Estimates for ideal, clean interfaces

Task: estimate the ML-r2SCAN+rVV10 result for a film of TaB (010) on CdTe (110) (remark: this method failed a lab check: work of separation).
Answer: work of separation W_sep 2.21 J/m2

Task: estimate the ML-r2SCAN+rVV10 result for a film of PdTe (0001) on PtSi (101).
Answer: work of separation W_sep 2.55 J/m2

Task: estimate the ML-r2SCAN+rVV10 result for a film of YSe (100) on Ga2Te5 (121) (remark: this method failed a lab check: work of separation).
Answer: work of separation W_sep 1.38 J/m2

Q: What does ML-r2SCAN+rVV10 give for I4/mcm Mo5Ge3(101) on Fm-3m BaF2(110) (remark: this method failed a lab check: work of separation)?
A: The work of separation W_sep is 0.8 J/m2.

Task: estimate the ML-r2SCAN+rVV10 result for a film of Cr2AlC (0001) on Tl2O (0001) (remark: this method failed a lab check: work of separation).
Answer: work of separation W_sep 1.84 J/m2

Task: estimate the ML-r2SCAN+rVV10 result for a film of HfN (100) on Bi2GeTe4 (0001) (remark: this method failed a lab check: work of separation).
Answer: work of separation W_sep 1.12 J/m2

Q: What does ML-r2SCAN+rVV10 give for a film of Ni3N (11-21) on Cu2ZnGeS4 (103) (remark: this method failed a lab check: work of separation)?
A: The work of separation W_sep is 1.72 J/m2.

Task: estimate the ML-r2SCAN+rVV10 result for a film of Ti3AlN (110) on ScAl3 (110).
Answer: work of separation W_sep 4.51 J/m2

Task: estimate the ML-r2SCAN+rVV10 result for a film of CuGaS2 (110) on LaYO3 (100).
Answer: work of separation W_sep 1.06 J/m2

Task: estimate the ML-r2SCAN+rVV10 result for a film of fcc Co (100) on Pd2Ge (11-21).
Answer: work of separation W_sep 3.46 J/m2

Task: estimate the ML-r2SCAN+rVV10 result for a film of TaNi2 (001) on δ-NbN (100).
Answer: work of separation W_sep 3.51 J/m2

Q: What does ML-r2SCAN+rVV10 give for a film of CaMg2As2 (0001) on cubic ZnS (110)?
A: The work of separation W_sep is 0.77 J/m2.